Estimated by a model fitted to DFT

formula; space group; system; method; migration barrier [eV]
SiC; F-43m; -1 state of Co_C bound to a nearest-neighbour C vacancy, 3C; ML-predicted r2SCAN; 4.52